Machine-learning estimates for possibly hypothetical materials (not simulated directly).

## Zr3VC3 (zirconium vanadium carbide) (Cmcm)
ML-PBEsol results
electron-phonon resistivity at 300 K: 31.0 micro-ohm cm